Surrogate-model predictions

α-quartz SiO2 [P3221], Al on Si's site next to interstitial Si by estimated DFT-HSE06 -> binding energy (positive if they attract) (Al_Si(-1) + Si_i(0) → Al_Si–Si_i(-1)) 0.65 eV
C [Fd-3m], P on C's site next to interstitial Fe by estimated DFT-HSE06 -> binding energy (positive if they attract) (P_C(0) + Fe_i(0) → P_C–Fe_i(0)) 1.75 eV
gallium(III) phosphide, complex formed by gallium-site tantalum and a phosphorus monovacancy (Ta(Ga)–V(P)) by estimated DFT-HSE06 (remark: shallow levels aren't counted) -> transition level above valence band (+1/0) 1.03 eV
zinc-blende silicon carbide, complex formed by silicon-site beryllium and silicon-site zinc (Be(Si)–Zn(Si)) by ML-DFT-HSE06 (remark: shallow levels aren't counted) -> transition level above valence band (-2/-3) 1.65 eV